TiMnCdO4 (Pnma, No. 62) by ML-r2SCAN+U+rVV10 => predicted band gap 2.01 eV